Predictions of a model fitted to DFT for known or invented materials (not simulated directly).

Q: What does ML-r²SCAN+rVV10 with HSE06 band edges give for trigonal Si3N4(10-10) covered by hexagonal VB2(10-12) (remark: this method failed a lab check)?
A: The hole barrier height is 2.39 eV.

Task: estimate the ML-r²SCAN result for SrPtN in P-1.
Answer: elastic constant C44 30.0 GPa

Task: estimate the ML-r²SCAN+rVV10 result for Al2Ga9SnS25 in #52.
Answer: c-axis hole mass mh,c 6.1 m_0

Task: estimate the ML-r²SCAN result for EuCdFe5O10 in #164 (at T = 300 K).
Answer: isochoric heat capacity per unit volume 2.80 MJ/(m³ K)

Task: estimate the ML-r²SCAN result for AlCoRhGa in #216.
Answer: elastic constant C11 269 GPa

Task: estimate the ML-r²SCAN+rVV10 result for Pm-3m TaIr3(100) on Pm-3m YB6(111).
Answer: V_CPD 0.85 eV

Task: estimate the ML-r²SCAN+rVV10 and r²SCAN result for Ag3B2AsSe6 in #146.
Answer: max. thickness-mode k² 2.01 %

Q: What does ML-r²SCAN give for CsTaSb2O6 in R-3?
A: The estimated smallest direct band-gap energy Eg,dir is 3.39 eV.

Task: estimate the ML-r²SCAN+rVV10 result for MgCdS2 in P-4m2.
Answer: lower limit of lattice thermal conductivity 0.643 W/m·K

Task: estimate the ML-r²SCAN result for ordered Zr0.75Ti0.25N in #166.
Answer: average phonon frequency 342 cm-1

Task: estimate the ML-r²SCAN result for ordered Ba3Si0.5Sn0.5WAu4 in #99.
Answer: imaginary part of the interband dielectric function at 1.25 eV 20.1

Task: estimate the ML-r²SCAN result for Ca2Mg6Ge in #12.
Answer: mean acoustic wave velocity 3.43 km/s

Q: What does ML-r²SCAN give for HgRh2O4 in #227?
A: The frequency ω of the strongest infrared-active mode is 525 cm-1.

Task: estimate the ML-r²SCAN+rVV10 result for La2MgCBi in #123.
Answer: volume-normalised absorption cross-section of a small spherical particle in water over 400–700 nm 12.2 μm²/μm³

Q: What does ML-r²SCAN give for Er4MnAg4SnSe12 in #12?
A: The density is 7.01 g/cm3.

Q: What does ML-r²SCAN give for Be6ZnCu2B3S12 in #6?
A: The V/N is 14.5 A^3/atom.